Task: estimate the ML-r²SCAN+U result for V3Ni2Ca3O12 [#12].
Answer: compression modulus 120 GPa

Q: What does ML-r²SCAN give for Tc2Mg5O8F2 [#14]?
A: The compression modulus is 155 GPa.

Q: What does ML-r²SCAN give for SnGa3Ba2 [#25]?
A: The compression modulus is 42.5 GPa.

Task: estimate the ML-r²SCAN result for HfSc4N5 [#71].
Answer: compression modulus 228 GPa

Task: estimate the ML-r²SCAN result for Pr3O3N [#194].
Answer: compression modulus 118 GPa

Task: estimate the ML-r²SCAN+rVV10 result for Ga3ScHgAs4Te [#160].
Answer: compression modulus 66 GPa

Q: What does ML-r²SCAN give for Zn2Mg3LaCa4As2 [#187]?
A: The compression modulus is 42.4 GPa.

Q: What does ML-r²SCAN give for Cu8Zn4Al6YNa [#2]?
A: The compression modulus is 101 GPa.

Task: estimate the ML-r²SCAN result for CdHf4N3 [P63/mmc].
Answer: compression modulus 193 GPa

Q: What does ML-r²SCAN give for Cu3Li [#139]?
A: The compression modulus is 106 GPa.

Q: What does ML-r²SCAN+rVV10 give for Er4Sb3 [I-43d]?
A: The compression modulus is 77 GPa.

Task: estimate the ML-r²SCAN result for PtAl3 [#65].
Answer: compression modulus 122 GPa